At the ML-r2SCAN+D4 level, Ba3PO2N2H (Pnma) shows a Young's modulus of 85 GPa.
At the ML-r2SCAN+rVV10 with HSE06 band edges level, fluorine incorporated on the selenium sublattice in La2CuGaSe5 (Cmc21) (in the growth regime where the defect forms most readily) (remark: further charges may be stable) shows a formation energy with Fermi level at valence band top (charge 0) of 1.74 eV.